Surrogate-model predictions

We ran ML-r²SCAN+rVV10 on Fd-3m LaRh2(111) on Cmcm YGe3(010) and found that its work of interfacial separation is 3 J m⁻².
We ran ML-r²SCAN+rVV10 on a film of tetragonal ruthenium dioxide (110) on hexagonal lithium phosphide (10-10) (remark: this method failed a lab check: work of separation) and found that its work of interfacial separation is 1.7 J m⁻².
We ran ML-r²SCAN+rVV10 on a film of rhombohedral Pt3Te4(0001) on monoclinic CuAl(001) and found that its work of interfacial separation is 1.2 J m⁻².
When I-4 ZnAl2Se4(100) on I-42m Cu2HgGeS4(001) is calculated with ML-r²SCAN+rVV10, the work of interfacial separation is 0.3 J m⁻².
We ran ML-r²SCAN+rVV10 on a film of cubic YAg(110) on orthorhombic Pd7Se4(010) and found that its work of interfacial separation is 3.6 J m⁻².
When a film of tetragonal NbGa3(101) on tetragonal CoPt(100) is calculated with ML-r²SCAN+rVV10, the work of interfacial separation is 3.9 J m⁻².
We ran ML-r²SCAN+rVV10 on a film of cubic sodium sulfide (111) on rhombohedral Bi4Te3(10-14) and found that its work of interfacial separation is 0.3 J m⁻².
When a film of cubic YZn(111) on rhombohedral RbLaS2(0001) is calculated with ML-r²SCAN+rVV10 (remark: this method failed a lab check: work of separation), the work of interfacial separation is 0.3 J m⁻².
When a ruthenium aluminide (110) coating on brookite-structured titanium dioxide (001) is calculated with ML-r²SCAN+rVV10 (remark: this method failed a lab check: a work of adhesion's change between two substrates), the work of separation (WoS) is 1.5 J m⁻².
When a film of hexagonal SrAs(10-10) on rhombohedral AgScO2(0001) is calculated with ML-r²SCAN+rVV10, the work of interfacial separation is 2.1 J m⁻².
When P63mc PbI2(0001) on Pmc21 AlGaN2(010) [wurtzite (10-10)] is calculated with ML-r²SCAN+rVV10, the work of interfacial separation is 0.3 J m⁻².
When a film of cubic strontium titanate (100) on tetragonal InGaSb2(001) [zincblende (100)] is calculated with ML-r²SCAN+rVV10, the work of interfacial separation is 0.8 J m⁻².
We ran ML-r²SCAN+rVV10 on P42/mnm IrO2(110) on Fm-3m YP(100) and found that its work of interfacial separation is 2 J m⁻².
We ran ML-r²SCAN+rVV10 on a film of cubic Co2FeAl(111) on tetragonal Sr4P2O(110) (remark: this method failed a lab check: work of separation) and found that its work of interfacial separation is 1.4 J m⁻².
We ran ML-r²SCAN+rVV10 on Pm-3n Nb3Sn(110) on Fm-3m CoSi2(110) and found that its work of interfacial separation is 4.3 J m⁻².
When a film of cubic LiZn(111) on orthorhombic copper cadmium germanium sulfide (010) is calculated with ML-r²SCAN+rVV10 (remark: this method failed a lab check: work of separation), the work of interfacial separation is 0.9 J m⁻².